{"formula": "C5H3CdN5O2", "sg": "P21/c", "xc": "ML-r²SCAN", "mean electron mass [electron masses]": 9.4}
{"formula": "trigonal Ra3MgNb2O9", "sg": "#164", "xc": "ML-r²SCAN", "mean electron mass [electron masses]": 1.03}
{"formula": "triclinic Cs4Zn3F10", "sg": "#2", "xc": "ML-r²SCAN", "mean electron mass [electron masses]": 0.50}
{"formula": "monoclinic SrMnTi(AsO4)3", "sg": "#9", "xc": "ML-r2SCAN+U", "mean electron mass [electron masses]": 2.05}
{"formula": "In2Al3N5", "sg": "Pba2", "xc": "ML-r²SCAN", "mean electron mass [electron masses]": 0.256}
{"formula": "orthorhombic Cs3US4", "sg": "#65", "xc": "ML-r2SCAN+rVV10", "mean electron mass [electron masses]": 8.4}
{"formula": "rhombohedral Ge6H14N4O4S", "sg": "#146", "xc": "ML-r2SCAN+rVV10", "mean electron mass [electron masses]": 1.05}
{"formula": "Pb3Ge10Te10S3", "sg": "R3", "xc": "ML-r2SCAN+rVV10", "mean electron mass [electron masses]": 0.34}